Calculated results with some random noise added

ordered Hf<sub>0.5</sub>Zr<sub>0.5</sub>O<sub>2</sub> (No. 7), H at an interstitial site complexed with a Zr-site vacancy, ordered arrangement of the alloy atoms / approximate HSE06 hybrid DFT (remark: the host may rearrange around v_Zr–H_i(+1); the host may rearrange around v_Zr–H_i(0)) / (+1/0) charge transition level above the VBM: 1.13 eV
polar orthorhombic hafnium oxide (No. 29), Hf-site Mg / approximate HSE06 hybrid DFT (remark: the host may rearrange around Mg_Hf(+1); the host may rearrange around Mg_Hf(0)) / (+1/0) charge transition level above the VBM: 0.7 eV